Properties predicted by machine learning for materials that may not exist.

Formula & Space group & System & Functional & Remark & Result \\
\hline
Hf$_{3}$O & R-3c & (01-12) surface plane & ML-r2SCAN+rVV10 & - & work function 3.56 eV \\
Zn3Ga4Al3Ge3N13 & C2221 & C on N's site & an ML model of the study of a defect (r2SCAN, against HSE06's band edges) & further charges may be stable & defect formation energy (DFE) with E$_{F}$ at the center of the band gap, under defect-favoring growth conditions 2.42 eV \\
Ba$_{3}$Sn$_{2}$As$_{4}$ & C2/c & C on the As site, at the chemical potential limit most favorable to the defect & ML-r2SCAN+rVV10 with HSE06 band edges & further charges may be stable & defect formation energy E^f for a mid-gap Fermi level 3.32 eV \\
Hf$_{3}$Te$_{2}$(001) [I4/mmm] deposited on ZrSiO$_{4}$(110) [I4$_{1}$/amd] & - & - & ML-r2SCAN+rVV10 & this method failed a lab check & ideal work of separation 0.28 J m⁻² \\
BeO(10-10) [P6$_{3}$mc]/Th$_{3}$N$_{4}$(0001) [R-3m] heterojunction & - & - & ML-r2SCAN+rVV10 with HSE06 band edges & - & E$_{v}$(film) - E$_{v}$(substrate) -3.34 eV \\
Ni$_{6}$Sb$_{6}$Te$_{12}$PtRh$_{2}$ & C2/m & - & ML-optB86b-vdW & - & estimated energy band gap 0.00 eV \\
MgAuSn & P-62m & neutral missing Au atom, Au-rich conditions & ML-r²SCAN & - & defect formation energy 1.05 eV \\
Ba2SrRuH6O & P4/mbm & - & ML-r²SCAN & - & bulk modulus K 54 GPa \\
Ag5H2F12 & P21/c & - & ML-r²SCAN & - & effective hole mass 11.6 m0 \\
MoO$_{3}$ in bilayer form & - & - & ML-r2SCAN+rVV10 & this method failed a lab check & W$_{sep}$ 0.381 J m⁻² \\
NbPTe & Immm & (010) surface plane & ML-r2SCAN+rVV10 & - & surface energy per unit area 0.51 J m⁻² \\
Ga3AlN4 & Cm & As on Ga's site & an ML model of the study of a defect (r2SCAN, against HSE06's band edges) & further charges may be stable & defect formation energy (DFE) with E$_{F}$ at the center of the band gap, under defect-favoring growth conditions 3.20 eV \\
a-Bi$_{0.43}$Ta$_{0.31}$Al$_{0.13}$Nb$_{0.13}$O$_{1.94}$ & - & - & ML-r2SCAN with HSE06's shift & a learned potential made the glass; this method failed a lab check & estimated E$_{g}$ (Tauc) 3.97 eV \\
amorphous Ta55Ca28Nb17 oxide & - & - & ML-r²SCAN & a learned potential made the glass & static k value 17.3 \\
Ra$_{2}$ThAu$_{6}$ & P6/mmm & - & ML-r²SCAN & - & estimated energy band gap 0.00 eV \\
amorphous Ni47Ta53 & - & - & ML-r²SCAN & a learned potential made the glass; the modulus is about 15% above a fully relaxed glass's & Young's modulus 146 GPa \\
ordered Mg$_{0.125}$Zn$_{0.875}$Se & F-43m & Sb on the Se site, at the chemical potential limit most favorable to the defect & ML-r2SCAN with HSE06 band edges & further charges may be stable & defect formation energy E^f for a mid-gap Fermi level 1.15 eV \\
InSi$_{2}$Ni$_{6}$Pt$_{2}$ & Cm & - & ML-r²SCAN & - & formation energy per atom -0.34 eV atom⁻¹ \\
rhombohedral Al2LaNaRu4Sn3 & R3m & - & ML-r²SCAN & - & ħω_p 3.02 eV \\
Ga$_{2}$Si$_{2}$S$_{7}$ & C2/c & - & ML-r²SCAN & - & clamped-ion dielectric permittivity ε(∞) 5.21 \\
ordered ZnGe$_{0.5}$Si$_{0.5}$P$_{2}$ & I-4 & Al on the P site & ML-HSE06 & further charges may be stable & charge-state transition level (0/-) referenced to the VBM 0.97 eV \\
MoS$_{2}$ monolayer/amorphous B$_{0.7}$Ga$_{0.3}$O$_{1.29}$N$_{0.14}$ interface & - & - & ML-r2SCAN with hybrid band edges & a learned potential made the glass; this method failed a lab check & conduction band discontinuity (insulator relative to the semiconductor) 2.06 eV \\
ordered LaGe$_{0.75}$Si$_{0.25}$ & Pmm2 & - & ML-r²SCAN & - & bulk modulus K 68 GPa \\
Mn$_{4}$Sb$_{3}$ & I-43d & (100) surface plane & ML-r²SCAN & - & surface energy per unit area 0.63 J m⁻² \\
Ta$_{7}$V & C2/m & - & ML-r²SCAN & - & bulk modulus K 189 GPa \\
Cu$_{2}$Nb$_{2}$O$_{7}$ & C2/c & neutral missing Nb atom, Nb-rich conditions & ML-r²SCAN & - & defect formation energy 12.73 eV \\
Sb(0001) on Sr2TiO4(001) (K2NiF4 structure) & - & - & ML-r2SCAN+rVV10 with HSE06 band edges & - & n-type Schottky barrier height 2.38 eV \\
Sr2ScFe4AgS10 & C2 & Mn on Sc's site & an ML model of the study of a defect (r2SCAN, against HSE06's band edges) & further charges may be stable & defect formation energy (DFE) with E$_{F}$ at the center of the band gap, under defect-favoring growth conditions 0.07 eV \\
a-In$_{0.17}$Si$_{0.46}$Te$_{0.37}$ & - & - & ML-r2SCAN with HSE06's shift & a learned potential made the glass; this method failed a lab check & estimated E$_{g}$ (Tauc) 0.68 eV \\
Cu$_{2}$ZnSiS$_{4}$(010) [Pmn2$_{1}$] deposited on HfZrO$_{4}$(001) [P2$_{1}$] [ferroelectric hafnia (100)] & - & - & ML-r2SCAN+rVV10 & this method failed a lab check & ideal work of separation 0.73 J m⁻² \\
W(110) in contact with W$_{2}$B(101) (CuAl2 structure) & - & - & ML-r2SCAN+rVV10 & this method failed a lab check & ideal work of separation 5.72 J m⁻² \\
interface of AlGaAs (75% Al) with GaAs on a (001) Si$_{0.90625}$Ge$_{0.09375}$ substrate & - & - & ML-HSE06 with spin–orbit coupling & this method failed a lab check & E$_{c}$(second layer) - E$_{c}$(first layer) 0.09 eV \\